orthorhombic NaTl2NbO4 (Pmn2_1, no. 31), O-site Sb by an ML model of the study of a defect (r2SCAN+rVV10, against HSE06's band edges, with one trapped carrier's self-interaction removed) (remark: further charges may be stable) -> defect's formation energy in mid-gap, under the growth that favours it 3.27 eV
MnPd2Ag7 (R3) by ML-r²SCAN -> shear modulus 34.1 GPa
orthorhombic ZnInPS (Pmm2, no. 25) by ML-r2SCAN+rVV10, quasi-harmonic to first order -> mean linear thermal expansion at 300 K by r2SCAN 6.0 10⁻⁶/K
crystalline Al3W on amorphous HfO2 with 7 O/nm² between them by ML-r²SCAN (remark: a learned potential made the glass) -> unrelaxed work of separation 2.69 J/m²
ZrGe2(001) on top of Pb2ZrTiO6(110) [perovskite (100)] by ML-r2SCAN+rVV10 (remark: this method failed a lab check) -> work of separation 1.29 J/m²
rhombohedral KIn2PuBr6 (R3, no. 146) by ML-r2SCAN+rVV10 -> hole mass 11.8 m_e
monoclinic KC3O4N3 (C2/c, no. 15), O vacancy by ML-r2SCAN+rVV10 with HSE06 band edges (remark: further charges may be stable) -> transition level above valence band (0/-1) 1.60 eV
tetragonal HfNb3Zn3Cu7 (I4/mmm, no. 139), (001) surface plane by ML-r²SCAN -> adsorption energy of F by r2SCAN -1.36 eV
monoclinic Cs2SrCd2O4 (C2/m, no. 12) by ML-r²SCAN -> electron effective mass 0.42 m_e
monoclinic HgZnSe2 (Cm, no. 8) by ML-r²SCAN (remark: without LO-TO splitting) -> highest zone-center phonon 212 cm-1
triclinic RbCa6IrPt2Se11 (P-1, no. 2) by ML-r2SCAN+rVV10 -> formation energy -1.46 eV/atom
tetragonal NbZnGe2 (P4/mmm, no. 123) by ML-r²SCAN -> formation energy -0.03 eV/atom